tetragonal GaCrVO<sub>6</sub> in P4<sub>2</sub>nm by ML-hybrid DFT (HSE06) -> ε<sub>inf</sub> 7.8
tetragonal Sr<sub>2</sub>Sn<sub>2</sub>OSe<sub>2</sub>F<sub>2</sub> in I4/mmm by ML-r2SCAN and HSE06 -> ε<sub>inf</sub> 7.4